Machine-learning estimates, not calculations

LaZn(111) (Pm-3m)/TiAl3(101) (I4/mmm) interface by ML-estimated r2SCAN+rVV10 -> separation work 2.78 J m⁻²
CrSb(0001) (P63/mmc)/WS2(0001) (P63/mmc) interface by ML-estimated r2SCAN+rVV10 (remark: this method failed a lab check: work of separation) -> separation work 1.06 J m⁻²
Fm-3m NiO(100) on Fd-3m C(100) by ML-estimated r2SCAN+rVV10 -> separation work 1.76 J m⁻²
TiTc(100) (Pm-3m)/BaMg2Sb2(0001) (P-3m1) interface by ML-estimated r2SCAN+rVV10 (remark: this method failed a lab check: work of separation) -> separation work 2.14 J m⁻²